Predictions of a model fitted to DFT for materials that may not exist (not calculations)

formula & space group & functional & valence-band Fröhlich constant \\
\hline
Na$_4$HgP$_2$ & R-3m & ML-r²SCAN+rVV10 and r²SCAN & 2.0 \\
Zr$_3$Ga$_{13}$AsO$_{28}$ & C2 & ML-r2SCAN & 7 \\
CsK2CdI5 & P-1 & ML-r²SCAN+rVV10 and r²SCAN & 7 \\
Ca$_3$HfZr$_2$N$_6$ & C2/m & ML-r2SCAN & 1.1 \\
RbKTiO3 & C2/c & ML-r2SCAN & 8 \\
Li$_2$PtP$_2$O$_7$ & Imma & ML-r2SCAN & 4 \\
CsAu(IO$_3$)$_4$ & Cm & ML-r2SCAN & 8 \\
TiSc$_3$O$_6$ & R-3 & ML-r²SCAN+U & 5 \\
PrOCl & P4/nmm & ML-r2SCAN & 5 \\
Mg$_2$Sn$_2$Mo$_3$S$_3$O$_{24}$ & P-1 & ML-r2SCAN & 11 \\
Ca$_{13}$V$_{14}$Ge$_2$O$_{43}$ & P1 & ML-r2SCAN & 2.8 \\
CaGaSnH & P3m1 & ML-r2SCAN & 0.25 \\